Estimates for ideal, clean interfaces

Task: estimate the ML-estimated r²SCAN+rVV10 result for hexagonal Ru$_2$B$_3$(10-12) with a hexagonal VB$_2$(10-11) overlayer.
Answer: ideal work of separation 3.6 J/m^2

Task: estimate the ML-estimated r²SCAN+rVV10 result for the K-ended cubic perovskite-structured KMgF$_3$(001)/Sr(001) interface (remark: this method failed a lab check: a work of adhesion's change between two substrates).
Answer: ideal work of separation 0.2 J/m^2

Task: estimate the ML-estimated r²SCAN+rVV10 result for Pb(111) on B-ended MoB2(0001) (rhombohedral MoB2 structure) (remark: this method has passed no lab check, and failed one on pairs that react).
Answer: ideal work of separation 1.52 J/m^2

Q: What does ML-estimated r²SCAN+rVV10 give for I4/mmm SrO2(001) on Fm-3m Cs2PbCl6(110)?
A: The ideal work of separation is 0.22 J/m^2.

Task: estimate the ML-estimated r²SCAN+rVV10 result for rhombohedral Al$_2$O$_3$(01-12) with a tetragonal NbPd$_3$(101) overlayer (remark: this method failed a lab check: work of separation).
Answer: ideal work of separation 2.43 J/m^2

Task: estimate the ML-estimated r²SCAN+rVV10 result for monoclinic ScTaO$_4$(110) with an orthorhombic Sr$_2$GeSe$_4$(100) overlayer.
Answer: ideal work of separation 0.75 J/m^2

Q: What does ML-estimated r²SCAN+rVV10 give for orthorhombic LaGaO$_3$(110) with a cubic ZnS(110) overlayer?
A: The ideal work of separation is 0.78 J/m^2.

Q: What does ML-estimated r²SCAN+rVV10 give for tetragonal TiGa$_3$(001) with a trigonal Sc$_2$C(0001) overlayer?
A: The ideal work of separation is 3.05 J/m^2.

Task: estimate the ML-estimated r²SCAN+rVV10 result for hexagonal MgB$_2$(10-11) with a cubic CoGa(110) overlayer.
Answer: ideal work of separation 2.63 J/m^2

Task: estimate the ML-estimated r²SCAN+rVV10 result for P63/mmc Ti2GaC(0001) on P63/mmc Pm(0001).
Answer: ideal work of separation 3.11 J/m^2

Task: estimate the ML-estimated r²SCAN+rVV10 result for hexagonal CdSe(0001)B with a hexagonal TaS$_2$(0001) overlayer (remark: this method failed a lab check: work of separation).
Answer: ideal work of separation 0.41 J/m^2

Task: estimate the ML-estimated r²SCAN+rVV10 result for the spinel-structured ZnAl$_2$O$_4$(001)/Cu(111) interface (remark: this method failed a lab check: a work of adhesion's change between two substrates).
Answer: ideal work of separation 0.93 J/m^2

Q: What does ML-estimated r²SCAN+rVV10 give for P6/mmm ZrB2(11-20) on R-3m Ba2NF(10-14) (remark: this method failed a lab check: work of separation)?
A: The ideal work of separation is 1.5 J/m^2.

Q: What does ML-estimated r²SCAN+rVV10 give for I4/m Ti4O5(001) on P63mc CdS(10-10) (remark: this method failed a lab check: work of separation)?
A: The ideal work of separation is 0.99 J/m^2.

Q: What does ML-estimated r²SCAN+rVV10 give for tetragonal Nb$_3$Si(100) with a hexagonal Ti$_2$AlN(0001) overlayer?
A: The ideal work of separation is 4.2 J/m^2.

Task: estimate the ML-estimated r²SCAN+rVV10 result for Cmcm TaB(001) on I4/mcm Hf2Ge(101).
Answer: ideal work of separation 4.33 J/m^2

Task: estimate the ML-estimated r²SCAN+rVV10 result for GaSe(0001) (P6$_3$/mmc) with a tetragonal Hf$_3$Ge$_2$(110) overlayer (remark: this method failed a lab check: work of separation).
Answer: ideal work of separation 1.16 J/m^2

Q: What does ML-estimated r²SCAN+rVV10 give for tetragonal CuAu(110) with a cubic PaN(100) overlayer?
A: The ideal work of separation is 2.64 J/m^2.

Task: estimate the ML-estimated r²SCAN+rVV10 result for cubic HfIr$_3$(100) with a monoclinic Pt$_3$Si(10-1) overlayer.
Answer: ideal work of separation 4.62 J/m^2

Task: estimate the ML-estimated r²SCAN+rVV10 result for monoclinic CuAl(11-2) with a cubic AuZn(110) overlayer.
Answer: ideal work of separation 2.34 J/m^2

Q: What does ML-estimated r²SCAN+rVV10 give for Pm-3m TmAu(110) on P63/mmc NiSb(10-11)?
A: The ideal work of separation is 2.57 J/m^2.

Q: What does ML-estimated r²SCAN+rVV10 give for cubic NbIr$_3$(110) with a cubic HfRu(110) overlayer?
A: The ideal work of separation is 5.22 J/m^2.

Q: What does ML-estimated r²SCAN+rVV10 give for cubic TmIn$_3$(110) with a hexagonal TaSi$_2$(10-10) overlayer?
A: The ideal work of separation is 2.76 J/m^2.

Q: What does ML-estimated r²SCAN+rVV10 give for tetragonal Sr$_2$TiO$_4$(001) with a cubic LaPt$_2$(100) overlayer (remark: this method failed a lab check: work of separation)?
A: The ideal work of separation is 1.33 J/m^2.